# Machine-learning estimates for possibly hypothetical materials (not simulated directly)

[ML-r2SCAN+rVV10] InBa3Fr2TeAs3(212) in No. 2: ionization potential = 2.7 eV
[ML-DFT-LDA] CsLi6BiO6 in R-3m, (10-11) surface: ionization potential = 3.8 eV
[ML-r²SCAN] ScPo2O5F(01-12) in No. 156: ionization potential = 6.0 eV
[ML-r²SCAN] HgIn2S4(110) in No. 122: ionization potential = 6.5 eV